Surrogate-model predictions

tetragonal TaP(103)/cubic BeTe(100) interface / ML-estimated r2SCAN+rVV10 (remark: this method failed a lab check: work of separation) / work of separation 1.09 J/m²
cubic ErAs(100)/orthorhombic PdSe₂(001) interface / ML-estimated r2SCAN+rVV10 (remark: this method failed a lab check: work of separation) / work of separation 0.87 J/m²
cubic YPt₃(100)/cubic Ti₂C(100) interface / ML-estimated r2SCAN+rVV10 / work of separation 4.13 J/m²
orthorhombic HfGe₂(010)/tetragonal CuGaSe₂(110) interface / ML-estimated r2SCAN+rVV10 (remark: this method failed a lab check: work of separation) / work of separation 1.49 J/m²
cubic BaMoO₃(110)/tetragonal CdGeAs₂(100) interface / ML-estimated r2SCAN+rVV10 (remark: this method failed a lab check: work of separation) / work of separation 0.8 J/m²
cubic CuAu₃(100)/cubic BaSnO₃(100) interface / ML-estimated r2SCAN+rVV10 (remark: this method failed a lab check: work of separation) / work of separation 1.63 J/m²
rhombohedral AgScO₂(0001)/rhombohedral MgPSe₃(0001) interface / ML-estimated r2SCAN+rVV10 / work of separation 0.85 J/m²
tetragonal CdZnTe₂(112) [zincblende (110)]/cubic BN(110) interface / ML-estimated r2SCAN+rVV10 / work of separation 0.29 J/m²